A fitted model's guesses.

formula, space group, method, electron Frohlich coupling
PtIn6Si2O9, Fm-3m, ML-DFT (r2SCAN), 1.02
CdS2, Pa-3, ML-DFT (r2SCAN), 1.33